Estimates, from a fitted model

ML-estimated fundamental gap [eV]:
Cd0.35Hg0.65O, 2.00
RbGe4Sb2Se9S4, 1.89
Cu$_{1.001}$Ga$_{3.806}$In$_{0.58}$Se$_{8.613}$, 1.65
Cs$_2$SnCl$_{5.72}$Br$_{0.28}$, 4.39
Ba$_3$B$_{1.54}$Sb$_{0.46}$S$_6$, 2.91
CeSSbTe2, 0.52
H$_4$C$_9$S$_{2.99}$O$_{0.01}$, 2.30
Ga$_3$Ag$_7$S$_8$, 2.05
SbSe2, 1.16
CsDyCdS$_3$, 3.20
Sn0.1Te0.28Pb0.9Se0.72, 0.13
Ag$_2$SnTe$_3$, 0.23
CeMo$_4$Se$_8$, 0.47
Tb$_3$B(SO)$_3$, 2.56
CrS$_{0.95}$Se$_{0.05}$Br, 1.42
P$_{1.03}$Se$_{1.8}$O$_{0.2}$, 2.27
Al1.85Tl0.15Se2.9, 2.98
SrAl$_2$S$_4$, 4.96
SrTaNS$_2$, 1.41
Br$_{13}$Li$_3$Nb$_2$, 2.14
Cd0.7Hg0.3Te, 0.73
In0.9Ga0.1Si, 0.80
Na$_3$PO$_4$, 6.14
Rb$_2$In$_2$Te$_3$Se, 1.87
K2Rb2IrO4, 1.10
Rb9La3Ga2F24, 8.73
SrSe2, 1.76
Na$_3$CoC$_6$N$_6$, 4.71
Ba$_2$Mn$_{0.99}$Cu$_{0.01}$Ag$_{1.86}$Se$_2$O$_2$, 1.23
GaBiSe$_3$, 1.26
Ho$_3$LaMo$_6$Se$_9$S$_9$, 0.87
LiZnP$_{0.78}$Sb$_{0.22}$O$_4$, 5.05